Rough figures, taken from calculations and perturbed at random.

As for interstitial bromine (Br$_{i}$) diffusion in scandium(III) oxide (#206, bixbyite, q=+1), the 3D migration barrier with approximate r²SCAN comes out at about 1.6 eV.
For the transition level (2+/0) below E$_{c}$ for silicon incorporated on the yttrium sublattice adjacent to fluorine incorporated on the oxygen sublattice in cubic yttrium(III) oxide (#206), the approximate HSE06 value is 1.20 eV.
The approximate r²SCAN prediction for the triple acceptor level (2-/3-) above E$_{v}$ of a vacant aluminum site adjacent to beryllium incorporated on the aluminum sublattice in zinc-blende aluminum arsenide (remark: Be_Al–v_Al can rearrange into a lower defect) is about 0.76 eV.
We consider interstitial vanadium diffusion in lanthanum aluminum oxide (#167, rhombohedral, q=+2, unpaired electrons: 3), for which the approximate HSE06 migration barrier height along [1 2 $\bar{1}$] is 1.00 eV.
With exchange and correlation described by approximate r²SCAN, the energy of the highest-lying transition state in which the impurity atom moves for migration of the C$_{O}$–Vac$_{O}$ pair in gallia (#12, β-phase, q=0) is 1.94 eV.
The entry for Cu as an interstitial at the interface of Al0.25Ga0.75As on GaAs(001) (1.56×10¹⁴ per cm²) records the approximate HSE06 impurity energy difference (Al$_{0.25}$Ga$_{0.75}$As bulk minus GaAs bulk) as about -0.07 eV.
For As on Ga's site next to Zn on Ga's site in zinc-blende GaAs (F-43m), the E$_{bind}$ (As$_{Ga}^{0}$ + Zn$_{Ga}^{-}$ ⇌ (As$_{Ga}$-Zn$_{Ga}$)$^{-}$, energy cost of separating the pair) at the approximate r²SCAN level of theory is 0.47 eV.
With approximate r²SCAN, the single-vacancy formation energy for migration of the Mo$_{Al}$–Vac$_{Al}$ pair in aluminum (#225, fcc) is 1.11 eV.
System: migration of the Re$_{Pt}$–Vac$_{Pt}$ pair in platinum (#225, fcc); functional: approximate r²SCAN; activation energy for diffusion (E$_{a}$): 3.67 eV.
Result for P-doped a-Ti$_{0.50}$(Si,Ge)0.50/Si$_{0.5}$Ge$_{0.5}$ contact sample 12 (dopant on Si site 2, plane 3, coordination: 2 Ge + 2 Si), approximate r2SCAN (VASP, relaxed) level, change in electron Schottky barrier height: -0.8 eV.
Next is a vacant yttrium site adjacent to silicon incorporated on the yttrium sublattice in bixbyite yttrium(III) oxide, where approximate HSE06 puts the metastable triple acceptor level (2-/3-) below E$_{c}$ at about 0.8 eV.
